Machine-learned estimates follow: all values approximate what the named method would give, and none is a calculation or measurement. Some random noise has been added.

As for the Br_P substitutional defect paired with B at an interstitial site at nearest-neighbour distance in zinc-blende GaP, the neutral binding energy (referenced to the two isolated neutral defects, positive if pairing is favoured) with surrogate HSE06 comes out at about 0.94 eV.
Modelling a monovacancy with one In and one Te substituted in its first shell in silicon (remark: all defects neutral) with surrogate HSE06, one finds that the total cluster binding energy is 5.2 eV.
In the case of the TiN(001)-on-Si2N2O(110) (sinoite structure) interface carrying a sheet density of 1.3e15 N atoms per cm² (remark: not checked against measurements), the relaxed adhesion energy (work per area to split the interface, minimized over which surface keeps the impurity) from surrogate r2SCAN is 0.0 J/m².
With surrogate r2SCAN, the relaxed work of separation (cost per unit area of detaching the film, with the impurity on the more favourable face) for the Sr(001)/BaO-ended BaZrO3(001) (cubic perovskite structure) stack with H at 2.8 atoms per nm² between the layers (remark: not checked against measurements) is about 0.94 J/m2.
The table lists the surrogate r2SCAN+rVV10 relaxed work of separation for a layer of TiN(001) on a substrate of rhombohedral perovskite-type LaAlO3(11-20) with 6.2 atoms of B per square nanometre sandwiched between them (remark: this method failed a lab check: a work of adhesion's change between two substrates) as 1.40 J/m2.
Our surrogate HSE06 estimate of the pair dissociation energy (energy needed to split the neutral pair into isolated neutral defects) for an interstitial Ag atom immediately neighbouring an interstitial Ti atom in GaN (P63mc) is about 1.5 eV.
Turning to one Fe atom in place of a host Ge atom as a nearest neighbour of the Sn_Ge substitutional defect in germanium (remark: all defects neutral), the surrogate HSE06 defect-defect binding energy amounts to about 0.2 eV.
The surrogate HSE06 data give the neutral-pair binding energy for the first-neighbour pair formed by the In-on-W substitution and a single Ru atom replacing W in monolayer WSe2 as about 1.5 eV.
Entry for an interstitial Mo atom adjacent to the S interstitial in TiO2 (P42/mnm): surrogate HSE06 association energy (energy released on pairing, with all species neutral) = 2.26 eV.
Surrogate r2SCAN puts the separation energy per unit area (after relaxation, impurity kept on the side that minimizes the energy) for Ag(111) deposited over S at a dose of 1.3e15 cm^-2 on MoO2(-101) (tugarinovite structure) (remark: not checked against measurements) at 0.1 J/m2.
Estimated film-substrate work of separation (including relaxation, with the impurity remaining on the surface where it is more stable) for the interface between Sb(0001) and Zr-ended ZrB2(0001) (aluminium diboride structure) containing an amount of B equivalent to 3/4 ML (remark: this method has passed no lab check, and failed one on pairs that react) (surrogate r2SCAN+rVV10): 2.0 J/m2.
The surrogate HSE06 result for the binding energy (energy released when two neutral defects form a neutral pair) of the nearest-neighbour configuration of one vanadium atom in place of a host Ge atom and the Ni_Ge substitutional defect in SiGe, ordered as zinc blende (the real alloy is random) is about 1.0 eV.
The value we adopt for the surrogate HSE06 pairwise binding energy of a defect pair in SiGe with the Cr_i defect next to interstitial Fe (remark: all defects neutral) is 1.25 eV.
With the surrogate r2SCAN functional, the minimum segregation energy (interface minus semiconductor interior, at the most favourable site) for the TaAl3/Ge(110) heterointerface hosting a single O interstitial (remark: an idealized interface) works out to -4.2 eV.
According to surrogate HSE06, the pair binding energy (energy of the isolated neutral defects minus that of the neutral pair) for vanadium at an interstitial site and one O atom in an interstitial position in adjacent positions in the WSe2 (P63/mmc) lattice equals 2.65 eV.
Within surrogate r2SCAN, the interfacial work of separation for an interface holding 2.3 atoms/nm² of Cl between Nb(110) and HfN(110) (rock salt structure) (remark: not checked against measurements) comes to 1.65 J/m2.
